Approximate values: calculated results with some random noise added.

Applied to Li on Zn's site next to Li on Zn's site in wurtzite ZnO (P63mc) (remark: a level of Li_Zn(0) may be missing; Li_Zn probably holds its hole too weakly here), approximate HSE06 gives the binding energy (positive if they attract) (Li_Zn(0) + Li_Zn(0) → Li_Zn–Li_Zn(0)) as about 0.17 eV.
For the work of separation of I41/a ZrGeO4(001) on Pn-3m SiC2N4(100), approximate r2SCAN+rVV10 yields about 1.31 J/m².
Result for a V₂B₃/ZnO(0001) Schottky junction (remark: this method failed its lab check), approximate r2SCAN with HSE06 band edges level, electron barrier: -1.2 eV.
With exchange and correlation described by approximate r2SCAN+rVV10 with HSE06 band edges, the valence offset (film less substrate) for hexagonal SrCuAs(0001) on orthorhombic BiF₃(100) is 4.8 eV.
Estimated binding energy (positive if they attract) (between neutral defects) for a native O interstitial neighboring Si-site P (Oᵢ–P_Si) in α-quartz SiO₂ (approximate HSE06): 3.9 eV.
The approximate HSE06 with spin–orbit coupling functional places the electron barrier from the first layer into the second for Al0.5Ga0.5Sb/InAs on InAs(001) at about -1.31 eV.
Modelling fcc Au(111)/rhombohedral As(0001) with approximate r2SCAN+rVV10, one finds that the work of separation is about 0.8 J/m².
Note that the approximate HSE06 with spin–orbit coupling hole barrier from the first layer into the second for the AlGaN (Al content 62.5%)/AlGaN (Al content 93.75%) heterojunction, coherently strained to (101̄0)-oriented Al₀.₉₃₇₅Ga₀.₀₆₂₅N (remark: this method failed a lab check: barrier for holes) is 0.57 eV.
Entry for In-site W neighboring a Ga antisite on the Zn site (W_In–Ga_Zn) in InGaZnO₄ (P2/m, ordered alloy): approximate HSE06 binding energy (positive if they attract) (Ga_Zn(+1) + W_In(+1) → Ga_Zn–W_In(+2)) = 0.01 eV.
Approximate HSE06 binding energy (positive if they attract) (As_Si(0) + v_O(0) → As_Si–v_O(0)) for an O-site vacancy neighboring Si-site As (V_O–As_Si) in low quartz (SiO₂): 2.49 eV.
We consider Al migration by the vacancy mechanism in Nb (Im-3m, bcc, on Nb's site, paired with a vacancy of Nb), for which the approximate r2SCAN activation energy of diffusion is 3.32 eV.
Approximate HSE06 puts the segregation energy (from the interior of AlN) for a substitutional B impurity (Al or Ga site) at the AlN/GaN(0001) interface (2.85×10¹⁴ atoms/cm²) at about -0.17 eV.
Approximate HSE06 binding energy (positive if they attract) (Fermi level at mid-gap) for a H interstitial defect neighboring an O-site vacancy (Hᵢ–V_O) in hexagonal La₂O₃ (remark: the atom fills the vacancy): about 0.62 eV.
Result for diffusion of interstitial Be in MgO (2+ charge state), approximate r2SCAN level, migration barrier (in all three dimensions): about 2.3 eV.
Note that the approximate r2SCAN activation energy of diffusion for vanadium migration by the vacancy mechanism in Al (Fm-3m, fcc, on Al's site, paired with a vacancy of Al) is about 2.15 eV.
System: Al on Y's site next to a vacancy of Y in cubic Y2O3 (Ia-3); functional: approximate HSE06; metastable transition level below conduction band (-2/-3): 3.8 eV.
Next is B on Be's site next to a vacancy of O in wurtzite BeO (P63mc) (remark: B_Be–v_O can rearrange into a lower defect), where approximate HSE06 puts the transition level above valence band (+1/-1) at 6.72 eV.
